Rough figures, taken from calculations and perturbed at random.

Our approximate PBE0 estimate of the transition level (3+/+) above E_v for a C–H defect pair (C_O–H_i) in HZO (HfZrO4) (Pc, monoclinic, chemically ordered alloy) is 3.27 eV.
For a Cl–H defect pair (Cl_O–H_i) in m-zirconia, the transition level (4+/2+) above E_v expected from approximate HSE06 is about 0.8 eV.
Approximate PBE0 puts the donor level (+/0) above E_v for a Sn–Zr defect pair (SnSi–ZrSi) in alpha-quartz silica at about 0.55 eV.
Applied to an O–H defect pair (O_S–H_i) in molybdenite (molybdenum disulfide) (P6_3/mmc, hexagonal), approximate r²SCAN gives the donor level (+/0) above E_v as about 0.5 eV.
Approximate PBE0 donor level (+/0) above E_v for a N–Zn defect pair (NO–ZnGa) in monoclinic gallium oxide (remark: N_O–Zn_Ga(+1) is lower with its parts further apart; N_O–Zn_Ga(+1) has rearranged away from the named sites; the host may rearrange around N_O–Zn_Ga(+1)): 2.5 eV.
Note on a Na–vacancy defect pair (NaMg–VO) in magnesium oxide (MgO): acceptor level (0/-) above E_v with approximate PBE0 is 5.1 eV.
We consider a C–H defect pair (C_O–H_i) in bixbyite indium oxide (Ia-3, cubic) (remark: the host may rearrange around C_O–H_i(+3)), for which the approximate HSE06 transition level (3+/+) above E_v is 1.7 eV.
System: F on O's site next to a vacancy of O in rutile TiO2 (P42/mnm) (remark: sensitive to the host's soft mode; F_O–v_O(+3) may not be converged); functional: approximate HSE06; transition level (3+/+) above E_v: about 3.5 eV.
System: a C–Sr defect pair (CO–SrZr) in monoclinic zirconia; functional: approximate PBE0; transition level (2-/4-) above E_v: about 4.15 eV.
If approximate r²SCAN is used for Ca on Al's site next to interstitial Cu in α-Al2O3 (R-3c), the resulting double donor level (2+/+) above E_v is 1.00 eV.
The predicted double acceptor level (-/2-) above E_v for a vacancy–O defect pair (Vac_Ge–O_i) in zinc blende SiGe (F-43m, cubic, chemically ordered alloy) (remark: the host may rearrange around v_Ge–O_i(-1); v_Ge–O_i(-2) can rearrange into a lower defect; the host may rearrange around v_Ge–O_i(-2); v_Ge–O_i can rearrange into a lower defect), using approximate r²SCAN, is about 0.97 eV.
For the donor level (+/0) above E_v for a N–H defect pair (N_O–H_i) in quartz-type germanium dioxide, the approximate r²SCAN value is about 0.68 eV.
If you need the transition level (3+/+) above E_v for a vacancy–H defect pair (Vac_O–H_i) in tetragonal germanium dioxide (remark: the atom fills the vacancy), approximate r²SCAN gives about 0.28 eV.
According to approximate r²SCAN, the acceptor level (0/-) above E_v for S on As's site next to a vacancy of Ga in zinc-blende GaAs (F-43m) equals -0.2 eV.
With the approximate PBE0 functional, the transition level (-/3-) above E_v for a Sr–Y defect pair (SrHf–YHf) in monoclinic hafnium oxide (remark: the host may rearrange around Sr_Hf–Y_Hf(-1)) works out to about 1.30 eV.
The approximate r²SCAN transition level (-/3-) above E_v for C on O's site next to La on Zr's site in HfZrO4 (Pc, an ordered alloy) is about 3.10 eV.
For a F–vacancy defect pair (FO–VO) in HZO (HfZrO4) (Pc, monoclinic, chemically ordered alloy), the double donor level (2+/+) above E_v at the approximate r²SCAN level of theory is 3.59 eV.
For a B–Ga defect pair (BSi–GaSi) in α-quartz silica (remark: the host may rearrange around B_Si–Ga_Si(0)), the acceptor level (0/-) above E_v at the approximate r²SCAN level of theory is 0.34 eV.
